# Estimates from a network trained on simulations for real and hypothetical materials

According to ML-r²SCAN, Co3Mg2Sc (#123) has a heat of formation of 0.0 eV per atom.

According to ML-r²SCAN, a dilute P solute in beta-W has a ΔH_sol (elemental solute reference) of 0.9 eV.

According to ML-r²SCAN+rVV10, I-42d CuGaS2(110) on P3221 SiO2(01-11) (remark: this method failed a lab check) has a work of separation of 1.0 J m⁻².

At the ML-HSE06 + spin-orbit coupling level, the interface of In0.25Ga0.75As with Al0.4375Ga0.5625As0.5625P0.4375 on a (001) GaAs substrate (remark: this method failed a lab check) shows an Ec(Al0.4375Ga0.5625As0.5625P0.4375) - Ec(In0.25Ga0.75As) of 0.4 eV.

At the ML-r²SCAN level, the InGaAs2(001)–TaNi2 interface shows a γ_int of 1.0 J m⁻².

According to ML-r²SCAN, Pt7Ca4Ge6 (#229) has a G of 65 GPa.

At the ML-r²SCAN level, V2BiLaCa4O12 (#4) shows a predicted band-gap energy of 2.8 eV.

At the ML-HSE level, Ca8Sb5I (#82) shows a predicted band-gap energy of 1.7 eV.

At the ML-HSE level, N_O in AuPO4 (#11) (remark: further charges may be stable) shows an E(0/1+) - E_VBM of 0.1 eV.

According to ML-HSE, LaCaSC4 (#6) has a predicted band-gap energy of 0.0 eV.

At the ML-HSE06 + spin-orbit coupling level, Cd0.875Mg0.125Se/Hg0.5Zn0.0625Cd0.4375Te on CdTe(110) (remark: this method failed a lab check) shows an Ec(Hg0.5Zn0.0625Cd0.4375Te) - Ec(Cd0.875Mg0.125Se) of 0.1 eV.

According to ML-r²SCAN, the (130) surface of IrPdTe3 (#36) has a work function φ of 4.9 eV.

At the ML-HSE06 on a learned potential's paths level, O diffusion via vacancies in Tl3NbN4O10 (#14) (ion charge: -2, path: the easiest) shows a migration barrier of 0.6 eV.

According to ML-r²SCAN, Ti4GeSb2Se (#8) has a G of 60 GPa.

At the ML-r²SCAN level, GaLaN2 (#19) shows an average LTC at 300 K excluding isotope scattering, from r2SCAN Boltzmann transport calculations of 4 W/m-K.

According to ML-DD-RSH-CAM, H on Se's site in TlPt2Se3 (P-3m1) (remark: further charges may be stable) has an E(0/1+) - E_VBM of 0.3 eV.